Estimated by a model fitted to DFT

ML-r2SCAN+rVV10 run on LaZn(110) (Pm-3m) on top of Mo(110) (Im-3m) finished: work of separation W_sep = 3.12 J/m²
ML-r2SCAN+rVV10 run on Ru(0001) (P63/mmc) on top of HfB2(10-11) (P6/mmm) finished: work of separation W_sep = 4.57 J/m²
ML-r2SCAN+rVV10 run on F-43m GaAs(110) on Fm-3m AgCl(110) finished: work of separation W_sep = 1.03 J/m²
ML-r2SCAN+rVV10 run on P6/mmm YB2(10-11) on I222 Ag2BaSnS4(001) (remark: this method failed a lab check: work of separation) finished: work of separation W_sep = 2.23 J/m²